{"formula": "BaLaAuSeS2", "sg": "Cmcm", "case": "Zr-for-La substitution", "xc": "ML-hybrid DFT (HSE06)", "remark": "further charges may be stable", "(+/0) donor level above the valence band [eV]": 1.82}
{"formula": "ZnSnSbAs", "sg": "Cc", "case": "Al on Zn's site", "xc": "ML-hybrid DFT (HSE06)", "remark": "further charges may be stable", "(+/0) donor level above the valence band [eV]": 0.52}
{"formula": "TaRuSb", "sg": "F-43m", "case": "W on Sb's site", "xc": "ML-r2SCAN with HSE06 band edges", "remark": "further charges may be stable", "(+/0) donor level above the valence band [eV]": 0.81}
{"formula": "indium gallium phosphide (InGaP2)", "sg": "P-4m2", "case": "antisite P on the In sublattice", "xc": "ML-r2SCAN with HSE06 band edges", "remark": "further charges may be stable", "(+/0) donor level above the valence band [eV]": 1.10}